Values estimated by a neural network for materials that may not exist (not simulated directly)

an ML model of a dielectric-dependent hybrid + spin-orbit coupling run on β-Al1.25In0.5Ga0.25O3/β-In0.25Al0.75GaO3 heterojunction grown on β-Al1.25In0.25Ga0.5O3(001) (remark: this method failed a lab check) finished: valence band offset ΔE_v (positive if lower in β-Al0.75In0.25GaO3) = -0.05 eV
an ML model of a dielectric-dependent hybrid + spin-orbit coupling run on BaTiO3/BaTi0.75Zr0.25O3 heterojunction grown on LSAT(001) (remark: this method failed a lab check) finished: valence band offset ΔE_v (positive if lower in BaZr0.25Ti0.75O3) = 0.38 eV
an ML model of a dielectric-dependent hybrid + spin-orbit coupling run on YAlO3/Ba0.5Pb0.5TiO3 on PrScO3(001) (remark: this method failed a lab check) finished: valence band offset ΔE_v (positive if lower in Ba0.5Pb0.5TiO3) = -0.92 eV
an ML model of a dielectric-dependent hybrid + spin-orbit coupling run on Sr0.5Pb0.5ZrO3/KTaO3 on K0.5Na0.5TaO3(001) (remark: this method failed a lab check) finished: valence band offset ΔE_v (positive if lower in KTaO3) = 1.16 eV
an ML model of a dielectric-dependent hybrid + spin-orbit coupling run on BaSnO3/NaNbO3 heterojunction grown on PrScO3(001) (remark: this method failed a lab check) finished: valence band offset ΔE_v (positive if lower in NaNbO3) = -0.65 eV
an ML model of a dielectric-dependent hybrid + spin-orbit coupling run on Y0.5La0.5InO3/Sr0.5Ba0.5ZrO3 heterojunction grown on LaScO3(001) (remark: this method failed a lab check) finished: valence band offset ΔE_v (positive if lower in Ba0.5Sr0.5ZrO3) = 0.62 eV
an ML model of a dielectric-dependent hybrid + spin-orbit coupling run on PbTi0.75Hf0.25O3/Na0.5K0.5TaO3 heterojunction grown on LaGaO3(001) (remark: this method failed a lab check) finished: valence band offset ΔE_v (positive if lower in K0.5Na0.5TaO3) = 1.32 eV
an ML model of a dielectric-dependent hybrid + spin-orbit coupling run on LaSc0.5Al0.5O3/Na0.5K0.5TaO3 heterojunction grown on KTa0.5Nb0.5O3(001) (remark: this method failed a lab check) finished: valence band offset ΔE_v (positive if lower in K0.5Na0.5TaO3) = 0.03 eV
an ML model of a dielectric-dependent hybrid + spin-orbit coupling run on Pb0.5Ba0.5HfO3/BaSnO3 heterojunction grown on SrTiO3(001) (remark: this method failed a lab check) finished: valence band offset ΔE_v (positive if lower in BaSnO3) = 1.30 eV
an ML model of a dielectric-dependent hybrid + spin-orbit coupling run on BiGa0.25Al0.75O3/KTaO3 heterojunction grown on LaAl0.75Y0.25O3(001) (remark: this method failed a lab check) finished: valence band offset ΔE_v (positive if lower in KTaO3) = 0.94 eV
an ML model of a dielectric-dependent hybrid + spin-orbit coupling run on β-Al0.75In0.5Ga0.75O3/β-Al1.5In0.25Ga0.25O3 on β-Al0.75In0.5Ga0.75O3(001) (remark: this method failed a lab check) finished: valence band offset ΔE_v (positive if lower in β-Al1.5In0.25Ga0.25O3) = 0.34 eV
an ML model of a dielectric-dependent hybrid + spin-orbit coupling run on PbTi0.5Sn0.5O3/PbTiO3 heterojunction grown on BaSnO3(001) (remark: this method failed a lab check) finished: valence band offset ΔE_v (positive if lower in PbTiO3) = -0.25 eV
an ML model of a dielectric-dependent hybrid + spin-orbit coupling run on KSb0.25Nb0.75O3/PbTiO3 heterojunction grown on LaGaO3(001) (remark: this method failed a lab check) finished: valence band offset ΔE_v (positive if lower in PbTiO3) = -1.47 eV
an ML model of a dielectric-dependent hybrid + spin-orbit coupling run on PbTiO3/Na0.5K0.5NbO3 heterojunction grown on KTaO3(001) (remark: this method failed a lab check) finished: valence band offset ΔE_v (positive if lower in K0.5Na0.5NbO3) = 0.98 eV
an ML model of a dielectric-dependent hybrid + spin-orbit coupling run on LaSc0.25Al0.75O3/KTaO3 heterojunction grown on PbSnO3(001) (remark: this method failed a lab check) finished: valence band offset ΔE_v (positive if lower in KTaO3) = -0.05 eV
an ML model of a dielectric-dependent hybrid + spin-orbit coupling run on BiScO3/YIn0.25Sc0.75O3 heterojunction grown on Sr0.5Pb0.5Hf0.5Ti0.5O3(001) (remark: this method failed a lab check) finished: valence band offset ΔE_v (positive if lower in YSc0.75In0.25O3) = 0.87 eV
an ML model of a dielectric-dependent hybrid + spin-orbit coupling run on Ag0.5Na0.5TaO3/AgNbO3 heterojunction grown on KTaO3(001) (remark: this method failed a lab check) finished: valence band offset ΔE_v (positive if lower in AgNbO3) = -0.43 eV
an ML model of a dielectric-dependent hybrid + spin-orbit coupling run on PbTi0.75Hf0.25O3/Sr0.5Ba0.5ZrO3 heterojunction grown on BaHf0.25Sn0.75O3(001) (remark: this method failed a lab check) finished: valence band offset ΔE_v (positive if lower in Ba0.5Sr0.5ZrO3) = 1.26 eV
an ML model of a dielectric-dependent hybrid + spin-orbit coupling run on β-Al0.5In0.25Ga1.25O3/β-Al1.5In0.25Ga0.25O3 heterojunction grown on β-Ga2O3(010) (remark: this method failed a lab check) finished: valence band offset ΔE_v (positive if lower in β-Al1.5In0.25Ga0.25O3) = 0.29 eV
an ML model of a dielectric-dependent hybrid + spin-orbit coupling run on BaSnO3/LaYO3 heterojunction grown on LaYO3(001) (remark: this method failed a lab check) finished: valence band offset ΔE_v (positive if lower in LaYO3) = -0.27 eV
an ML model of a dielectric-dependent hybrid + spin-orbit coupling run on LaScO3/SrHf0.25Zr0.75O3 heterojunction grown on PrScO3(001) (remark: this method failed a lab check) finished: valence band offset ΔE_v (positive if lower in SrZr0.75Hf0.25O3) = 0.55 eV
an ML model of a dielectric-dependent hybrid + spin-orbit coupling run on β-Al0.75Ga1.25O3/β-Al0.5In0.25Ga1.25O3 on β-Al1.5In0.5O3(−201) (remark: this method failed a lab check) finished: valence band offset ΔE_v (positive if lower in β-Al0.5In0.25Ga1.25O3) = -0.25 eV
an ML model of a dielectric-dependent hybrid + spin-orbit coupling run on Ag0.5K0.5TaO3/SrHfO3 heterojunction grown on Ba0.5Sr0.5TiO3(001) (remark: this method failed a lab check) finished: valence band offset ΔE_v (positive if lower in SrHfO3) = 0.58 eV
an ML model of a dielectric-dependent hybrid + spin-orbit coupling run on KNbO3/PbZrO3 heterojunction grown on BaTiO3(001) (remark: this method failed a lab check) finished: valence band offset ΔE_v (positive if lower in PbZrO3) = -0.75 eV